Surrogate-model predictions

With estimated HSE06, we obtain for silicon-vacancy-assisted migration of silicon-site magnesium in 4H-SiC (2- charge state) a migration barrier of 3.79 eV.
With estimated r²SCAN, we obtain for sulfur interstitial migration in monoclinic ZrO₂ (neutral charge state) a migration barrier of 1.8 eV.